Q: What does ML-r²SCAN give for one niobium and one calcium atom with their lattice sites swapped in Ca5Nb4O15 in P-3m1, No. 164 (charge: 0)?
A: The ΔE for site exchange of a nearby atom pair is 2.25 eV.

Q: What does ML-r²SCAN give for Sn and V on each other's sites in V3SnAs2 in Cmcm (charge: 0)?
A: The ΔE for site exchange of a nearby atom pair is 2.84 eV.

Task: estimate the ML-r²SCAN result for one bismuth and one strontium atom with their lattice sites swapped in SrBi2As2O9 in I4/mmm, No. 139 (charge: 0).
Answer: ΔE for site exchange of a nearby atom pair 0.38 eV

Q: What does ML-r²SCAN give for one titanium and one sodium atom with their lattice sites swapped in Na2Ti2O5 in Pnma, No. 62 (charge: 0)?
A: The ΔE for site exchange of a nearby atom pair is 2.41 eV.

Task: estimate the ML-r²SCAN result for Zn and Ni on each other's sites in Al3ZnNi2Pd2 in P31m (charge: 0).
Answer: ΔE for site exchange of a nearby atom pair 0.25 eV

Task: estimate the ML-r²SCAN result for one copper and one molybdenum atom with their lattice sites swapped in CuMo2AlS4 in I-4, No. 82 (charge: 0).
Answer: ΔE for site exchange of a nearby atom pair 2.62 eV

Task: estimate the ML-r²SCAN result for one strontium and one iron atom with their lattice sites swapped in SrCaFeO3 in P2_12_12_1, No. 19 (charge: 0).
Answer: ΔE for site exchange of a nearby atom pair 2.53 eV

Q: What does ML-r²SCAN give for one bismuth and one scandium atom with their lattice sites swapped in Sc3BiO6 in R-3, No. 148 (charge: 0)?
A: The ΔE for site exchange of a nearby atom pair is 1.08 eV.

Task: estimate the ML-r²SCAN result for one magnesium and one protactinium atom with their lattice sites swapped in MgPa2O6 in P-31m, No. 162 (charge: 0).
Answer: ΔE for site exchange of a nearby atom pair 1.55 eV

Q: What does ML-r²SCAN give for one aluminum and one titanium atom with their lattice sites swapped in TiAl3 in I4/mmm, No. 139 (charge: 0)?
A: The ΔE for site exchange of a nearby atom pair is 2.28 eV.

Q: What does ML-r²SCAN give for Y and Nb on each other's sites in YNbGe in I4/mmm (charge: 0)?
A: The ΔE for site exchange of a nearby atom pair is 1.71 eV.

Task: estimate the ML-r²SCAN result for one tin and one nickel atom with their lattice sites swapped in ordered Ni3Sn2.5Ge1.5Ir in P2/m, No. 10 (charge: 0).
Answer: ΔE for site exchange of a nearby atom pair 2.06 eV

Task: estimate the ML-r²SCAN+rVV10 result for Tl and Ga on each other's sites in TlGa3As4 in I-42m (charge: 0).
Answer: ΔE for site exchange of a nearby atom pair 0.15 eV

Task: estimate the ML-r²SCAN result for Te and Se on each other's sites in Zn2SeTe in P3m1 (charge: 0).
Answer: ΔE for site exchange of a nearby atom pair -0.12 eV

Q: What does ML-r²SCAN give for Sn and Zn on each other's sites in Zn2Sn3O8 in P4332 (charge: 0)?
A: The ΔE for site exchange of a nearby atom pair is 1.26 eV.

Task: estimate the ML-r²SCAN+U result for Mo and Mg on each other's sites in MgMn2Bi2MoF18 in P1 (charge: 0).
Answer: ΔE for site exchange of a nearby atom pair 1.79 eV